Machine-learning estimates, not calculations

monoclinic Ba3As14(010) with a cubic SrCl2(110) overlayer | ML-r²SCAN+rVV10 | ideal work of separation: 0.4 J/m²
rhombohedral Ba3As2O8(0001) with a rock-salt LiI(100) overlayer | ML-r²SCAN+rVV10 | ideal work of separation: 0.3 J/m²
L12 HfIr3(111) with an orthorhombic RuB2(001) overlayer | ML-r²SCAN+rVV10 | ideal work of separation: 4.5 J/m²
rhombohedral RbLuSe2(10-14) with a monoclinic Hf2Te(001) overlayer | ML-r²SCAN+rVV10 (remark: this method failed a lab check: work of separation) | ideal work of separation: 0.5 J/m²
WC-type MoP(10-10) with an orthorhombic NbB(111) overlayer | ML-r²SCAN+rVV10 | ideal work of separation: 3.7 J/m²
Fm-3m LaSb(100) on I4/mmm In(110) | ML-r²SCAN+rVV10 | ideal work of separation: 0.9 J/m²
bcc Na(100) with a tetragonal TaMoN(001) overlayer | ML-r²SCAN+rVV10 | ideal work of separation: 0.7 J/m²
interface between CuAu(101) and C54-type TiSi2(010) | ML-r²SCAN+rVV10 (remark: this method has passed no lab check, and failed one on pairs that react) | ideal work of separation: 2.9 J/m²
interface between K(110) and CaF2(111) | ML-r²SCAN+rVV10 (remark: this method failed a lab check: a work of adhesion's change between two substrates) | ideal work of separation: 0.3 J/m²
I4/mcm Pt3Ge(112) on Im-3m Mo(100) | ML-r²SCAN+rVV10 | ideal work of separation: 4.7 J/m²
orthorhombic BaCeO3(010) with a cubic ZrRh3(100) overlayer | ML-r²SCAN+rVV10 (remark: this method failed a lab check: work of separation) | ideal work of separation: 1.8 J/m²
orthorhombic VB(010) with a hexagonal NiSb(10-11) overlayer | ML-r²SCAN+rVV10 | ideal work of separation: 4 J/m²
fcc Ni(100) with a tetragonal Nb5Si3(100) overlayer | ML-r²SCAN+rVV10 | ideal work of separation: 4.9 J/m²
tetragonal BaNb7O9(001) with a cubic SrTl(110) overlayer | ML-r²SCAN+rVV10 | ideal work of separation: 1.1 J/m²
Fm-3m ErSb(100) on Fm-3m HfO2(111) | ML-r²SCAN+rVV10 (remark: this method failed a lab check: work of separation) | ideal work of separation: 0.7 J/m²
monoclinic Y2S3(10-1) with a cubic ScPd3(100) overlayer | ML-r²SCAN+rVV10 (remark: this method failed a lab check: work of separation) | ideal work of separation: 1.2 J/m²
Fm-3m LaSb(100) on Im-3m Mo(110) | ML-r²SCAN+rVV10 | ideal work of separation: 2.4 J/m²
rhombohedral LiRhO2(10-14) with a tetragonal Ta2Si(101) overlayer | ML-r²SCAN+rVV10 (remark: this method failed a lab check: work of separation) | ideal work of separation: 3.5 J/m²
rhombohedral RbTmS2(10-11) with a L10 NbIr(100) overlayer | ML-r²SCAN+rVV10 (remark: this method failed a lab check: work of separation) | ideal work of separation: 1.5 J/m²
interface between Mg(0001) and β-silicon nitride-type Si3N4(0001) | ML-r²SCAN+rVV10 (remark: this method failed its lab check) | ideal work of separation: 1.9 J/m²
hexagonal AuSn(10-11) with a cubic HoTe(100) overlayer | ML-r²SCAN+rVV10 | ideal work of separation: 1.4 J/m²
interface between Al(001) and β-gallia-type Ga2O3(100) | ML-r²SCAN+rVV10 (remark: this method failed a lab check: a work of adhesion's change between two substrates) | ideal work of separation: 0.7 J/m²
La(001) on HfO2(110) (polar orthorhombic hafnia structure) | ML-r²SCAN+rVV10 (remark: this method failed a lab check: a work of adhesion's change between two substrates) | ideal work of separation: 1.9 J/m²
cubic RbCaF3(100) with a cubic TiPtSn(100) overlayer | ML-r²SCAN+rVV10 | ideal work of separation: 0.8 J/m²